Estimated by a model fitted to DFT

| crystal | symmetry | system | functional | remark | result |
|---|---|---|---|---|---|
| ordered Hf0.5Zr0.5O2 | Pc | complex of a Mg dopant on a Hf site and an In dopant on a Hf site, an ordered alloy | surrogate HSE06 hybrid DFT | shallow levels aren't counted | (-1/-3) charge transition level above the VBM 1.53 eV |
| monoclinic gallium(III) oxide | - | complex of a Be dopant on a Ga site and an Ag dopant on a Ga site | ML-HSE06 hybrid DFT | shallow levels aren't counted | (+1/0) charge transition level above the VBM 0.77 eV |
| InGaZnO4 | P2/m | Ag on In's site next to Ta on Zn's site, an ordered alloy | estimated HSE06 hybrid DFT | shallow levels aren't counted | (+2/+1) charge transition level above the VBM 0.54 eV |
| alpha-quartz germania | - | complex of a H interstitial and a Mg dopant on a Ge site | estimated HSE06 hybrid DFT | shallow levels aren't counted | (+1/0) charge transition level above the VBM 1.85 eV |
| wurtzite aluminum nitride | P6_3mc | complex of the N self-interstitial and a Li dopant on an Al site | ML-predicted HSE06 hybrid DFT | shallow levels aren't counted | (+3/+2) charge transition level above the VBM 0.12 eV |
| β-silicon nitride | P6_3/m | complex of an O interstitial and a Ga dopant on a N site | ML-predicted HSE06 hybrid DFT | shallow levels aren't counted | (-1/-2) charge transition level above the VBM 3.65 eV |
| theta-aluminum oxide | C2/m | complex of a Ti dopant on an Al site and a Li dopant on an Al site | ML-HSE06 hybrid DFT | shallow levels aren't counted | (-1/-2) charge transition level above the VBM 4.88 eV |
| monoclinic zirconium dioxide | - | complex of an O vacancy and a Re dopant on a Zr site | surrogate HSE06 hybrid DFT | shallow levels aren't counted | (-2/-3) charge transition level above the VBM 4.91 eV |
| tetragonal rutile stannic oxide | - | complex of an Y dopant on a Sn site and a Sb dopant on a Sn site | estimated HSE06 hybrid DFT | shallow levels aren't counted | (+1/0) charge transition level above the VBM 0.41 eV |
| monoclinic hafnia | P2_1/c | complex of a Si dopant on a Hf site and a Li dopant on a Hf site | ML-estimated HSE06 hybrid DFT | shallow levels aren't counted | (+1/0) charge transition level above the VBM 0.75 eV |
| 4H-silicon carbide | - | complex of a K interstitial and a Cl dopant on a C site | surrogate HSE06 hybrid DFT | shallow levels aren't counted | (+4/+3) charge transition level above the VBM 1.17 eV |
| zinc-blende InP | F-43m | Te on P's site next to a vacancy of P | ML-HSE06 hybrid DFT | shallow levels aren't counted | (+2/0) charge transition level above the VBM 0.81 eV |